Machine-learning estimates, not calculations

Task: estimate the ML-estimated r²SCAN+rVV10 result for cubic LaCd(110) on a hexagonal CuScO2(10-10) substrate (remark: this method failed a lab check: work of separation).
Answer: ideal work of separation 1.48 J m-2

Q: What does ML-estimated r²SCAN+rVV10 give for MAX-phase Ti2GaN(0001) on a cubic YH2(111) substrate?
A: The ideal work of separation is 2.38 J m-2.

Task: estimate the ML-estimated r²SCAN+rVV10 result for tetragonal Mo3B2(110) on an orthorhombic YF3(010) substrate (remark: this method failed a lab check: work of separation).
Answer: ideal work of separation 1.01 J m-2

Q: What does ML-estimated r²SCAN+rVV10 give for Fm-3m YSb(100) on Fd-3m Pd13Te3(100)?
A: The ideal work of separation is 2.58 J m-2.

Task: estimate the ML-estimated r²SCAN+rVV10 result for orthorhombic TiGe2(001) on a rhombohedral Ti2O3(0001) substrate.
Answer: ideal work of separation 2.46 J m-2

Task: estimate the ML-estimated r²SCAN+rVV10 result for orthorhombic Zr2Se(010) on a body-centered cubic Na(110) substrate.
Answer: ideal work of separation 1.01 J m-2

Q: What does ML-estimated r²SCAN+rVV10 give for rhombohedral RbTmO2(10-14) on a cubic CsAu(110) substrate?
A: The ideal work of separation is 0.43 J m-2.

Q: What does ML-estimated r²SCAN+rVV10 give for Fm-3m Co2FeAl(111) on Pm-3m Ti3AlC(100)?
A: The ideal work of separation is 4.04 J m-2.

Q: What does ML-estimated r²SCAN+rVV10 give for oP10-CrB4(101) on a kesterite-type Cu2ZnSnS4(001) substrate (remark: this method failed a lab check: work of separation)?
A: The ideal work of separation is 1.63 J m-2.

Task: estimate the ML-estimated r²SCAN+rVV10 result for Im-3m Li(110) on P-3m1 CaMg2N2(0001) (remark: this method failed a lab check: work of separation).
Answer: ideal work of separation 0.74 J m-2

Task: estimate the ML-estimated r²SCAN+rVV10 result for orthorhombic CaAg(111) on a D8m W5Si3(100) substrate.
Answer: ideal work of separation 1.98 J m-2

Q: What does ML-estimated r²SCAN+rVV10 give for TaN(11-20) [P-6m2] on a cubic TiN(100) substrate?
A: The ideal work of separation is 3.39 J m-2.

Task: estimate the ML-estimated r²SCAN+rVV10 result for tetragonal Ti5Si4(101) on a FeSi-type PdGa(100) substrate.
Answer: ideal work of separation 2.82 J m-2

Task: estimate the ML-estimated r²SCAN+rVV10 result for cubic MgAl2O4(110) on a rhombohedral BaTiO3(11-20) substrate.
Answer: ideal work of separation 2.65 J m-2

Q: What does ML-estimated r²SCAN+rVV10 give for C49 HfGe2(010) on a tetragonal Nb3Si2(111) substrate?
A: The ideal work of separation is 3.23 J m-2.

Q: What does ML-estimated r²SCAN+rVV10 give for tetragonal CuInS2(101) on an orthorhombic KCuO2(010) substrate?
A: The ideal work of separation is 0.24 J m-2.

Task: estimate the ML-estimated r²SCAN+rVV10 result for Au(001) on TiSi2(010) (C49 structure) (remark: this method has passed no lab check, and failed one on pairs that react).
Answer: ideal work of separation 2.84 J m-2

Q: What does ML-estimated r²SCAN+rVV10 give for ReO3-type ScF3(110) on a trigonal CaMg2Bi2(0001) substrate?
A: The ideal work of separation is 0.61 J m-2.

Q: What does ML-estimated r²SCAN+rVV10 give for tetragonal Sr2Nb5O9(001) on a cubic TaC(100) substrate?
A: The ideal work of separation is 1.26 J m-2.

Task: estimate the ML-estimated r²SCAN+rVV10 result for SnSe(010) [Cmcm] on a hexagonal Na3As(0001) substrate.
Answer: ideal work of separation 0.53 J m-2

Q: What does ML-estimated r²SCAN+rVV10 give for hexagonal Ru(0001) on an α-BaCu2Se2(001) substrate (remark: this method failed a lab check: work of separation)?
A: The ideal work of separation is 2.73 J m-2.

Q: What does ML-estimated r²SCAN+rVV10 give for Ce(111) on Al2O3(01−12) (corundum structure) (remark: this method failed a lab check: a work of adhesion's change between two substrates)?
A: The ideal work of separation is 1.6 J m-2.

Q: What does ML-estimated r²SCAN+rVV10 give for B32 LiGa(100) on a rhombohedral Ca2PI(0001) substrate (remark: this method failed a lab check: work of separation)?
A: The ideal work of separation is 0.22 J m-2.

Task: estimate the ML-estimated r²SCAN+rVV10 result for cubic Ni3Ge(110) on an orthorhombic LiC(011) substrate (remark: this method failed a lab check: work of separation).
Answer: ideal work of separation 2.48 J m-2